Task: estimate the ML-r2SCAN+rVV10 result for (Al2O3)0.625(Ta2O5)0.161(TiO2)0.214 glass (remark: a learned potential made the glass).
Answer: formation energy -3.20 eV/atom

Task: estimate the ML-r2SCAN+rVV10 result for amorphous Si46N16H38 at 2.262 g/cm³ (remark: a learned potential made the glass).
Answer: formation energy -0.15 eV/atom

Task: estimate the ML-r2SCAN+rVV10 result for Si0.72B0.28O0.892N0.646 glass (remark: a learned potential made the glass).
Answer: formation energy -1.98 eV/atom

Task: estimate the ML-r2SCAN+rVV10 result for amorphous Si44In42W14 oxide (remark: a learned potential made the glass).
Answer: formation energy -2.38 eV/atom

Q: What does ML-r2SCAN+rVV10 give for amorphous La35Zr31Si20Al14 oxide (remark: a learned potential made the glass)?
A: The formation energy is -3.53 eV/atom.

Q: What does ML-r2SCAN+rVV10 give for P33Se67 glass (at.%) (remark: a learned potential made the glass)?
A: The formation energy is 0.02 eV/atom.

Q: What does ML-DFT (r2SCAN) give for W15B14H71 glass (at.%) (remark: a learned potential made the glass)?
A: The formation energy is -0.32 eV/atom.

Q: What does ML-r2SCAN+rVV10 give for Hf90S10 glass (at.%) (remark: a learned potential made the glass)?
A: The formation energy is -0.20 eV/atom.

Q: What does ML-r2SCAN+rVV10 give for (ZnO)0.59(SiO2)0.27(SnO2)0.14 glass (remark: a learned potential made the glass)?
A: The formation energy is -2.06 eV/atom.

Q: What does ML-r2SCAN+rVV10 give for Ge10Sb46S44 glass (at.%) (remark: a learned potential made the glass)?
A: The formation energy is -0.11 eV/atom.

Q: What does ML-r2SCAN+rVV10 give for amorphous Ta84Zn16 oxide (remark: a learned potential made the glass)?
A: The formation energy is -2.89 eV/atom.

Q: What does ML-r2SCAN+rVV10 give for amorphous Y33Zr67 (remark: a learned potential made the glass)?
A: The formation energy is 0.15 eV/atom.

Task: estimate the ML-r2SCAN+rVV10 result for amorphous Hf74Zn26 oxide (remark: a learned potential made the glass).
Answer: formation energy -3.32 eV/atom

Task: estimate the ML-r2SCAN+rVV10 result for (HfO2)0.38(ZrO2)0.348(TiO2)0.185(Lu2O3)0.087 glass (remark: a learned potential made the glass).
Answer: formation energy -3.66 eV/atom

Task: estimate the ML-DFT (r2SCAN) result for glassy Cu71Mg12Nb10B7 (at.%) (remark: a learned potential made the glass).
Answer: formation energy 0.08 eV/atom

Task: estimate the ML-r2SCAN+rVV10 result for Al0.51Zr0.49O1.004N0.494 glass (remark: a learned potential made the glass).
Answer: formation energy -2.74 eV/atom